A fitted model's guesses (not calculations):

## InAl2N3 (Cmc2_1), point defect Li_i
ML-DD-RSH-CAM results
remark: further charges may be stable
transition level ε(0/1+) measured from the VBM: 4.02 eV